Estimates, from a fitted model

# ML-estimated lattice thermal conductivity κ_L [W/(m K)]; ML-estimated compression modulus [GPa]
Cu2Al0.21Ge0.79Se3, 2.31 58
NbCoPb (F-43m), 6.5 140
RbAs5, 0.94 15
GeBi3ScTe7, 0.55 38
Ba0.92Fe3.9Ni0.1Sb12.04 (Im-3), 1.80 90
CsK2Ho3Cd2S8, 2.00 42
SnGe2.85Si0.15S4 (R3m), 1.06 35
K3Ta1.94Nb0.06Te11, 0.72 20
InAs0.94P0.06, 15.5 59
La0.89Fe4Sb11.7796N0.2404, 1.46 90
SiMgSe3 (R-3), 3.64 43
Mo4.6Re0.4Si3, 7.8 250
BaTe3P, 0.59 23
InGeSe3 (R-3), 1.93 39
Cu3SiP7 (P21/m), 5.1 90
SrCuTl, 1.61 43
CsNdTe4, 0.96 28
Pd0.98Rh0.02As2, 10.9 140
CuIn0.66Al0.34Te2, 3.80 46
NbCu2P2 (P-3m1), 4.48 130
YAsPd, 3.40 110
Pr0.9Fe3RhSb12, 1.20 90
SiTmTe3, 1.71 28
YV3Se6, 2.44 79